Task: estimate the ML-DFT (r2SCAN) result for Sc17HfIr6O36 (space group P1).
Answer: predicted energy band gap 0.98 eV

Task: estimate the ML-DFT (r2SCAN) result for ZnGa2SnP4 (space group I-42m).
Answer: r2SCAN high-frequency relative permittivity 9.9

Q: What does ML-HSE06 on a learned potential's paths give for migration of the cadmium interstitial in CdGa4Sb4Se (space group Pmn21) (ion charge: 2, path: the easiest)?
A: The E_mig is 0.39 eV.

Task: estimate the ML-r2SCAN+rVV10 result for amorphous Sn64In14Hf11Zn11 oxide (remark: a learned potential made the glass).
Answer: Young modulus 126 GPa

Q: What does ML-hybrid DFT (HSE06) give for a Be3Se2S(210) slab (space group Cmc21) (from the bulk band edges)?
A: The ionization energy is 6.67 eV.

Q: What does ML-DFT (r2SCAN) give for amorphous Si73Al27 oxide (remark: a learned potential made the glass)?
A: The ΔEf is -2.94 eV/atom.

Task: estimate the ML-DFT (r2SCAN) result for a Ba4TaAsO9(0001) slab (space group P63/m).
Answer: specific surface energy 0.66 J/m2

Task: estimate the ML-r2SCAN+U result for Nd2Ga4Ge3O15 (space group P-1).
Answer: hole effective mass mp* 7.3 m₀